Estimated by a model fitted to DFT

{"formula": "quartz-type GeO2", "case": "S atom at an interstitial site in charge state -2", "xc": "estimated r2SCAN", "migration barrier [eV]": 0.43}
{"formula": "Si2N2O", "sg": "Cmc21", "case": "Ti migration by the interstitial mechanism, orthorhombic, charge +3", "xc": "estimated r2SCAN", "migration barrier [eV]": 0.93}
{"formula": "HfO2", "sg": "P21/c", "case": "mobile interstitial C with charge +2, monoclinic", "xc": "ML-r2SCAN", "activation energy for migration [eV]": 1.28}
{"formula": "TiC", "sg": "Fm-3m", "case": "substitutional Pt on the C sublattice diffusing with a C vacancy, rock-salt", "xc": "ML-estimated r2SCAN", "hopping barrier for long-range diffusion [eV]": 4.92}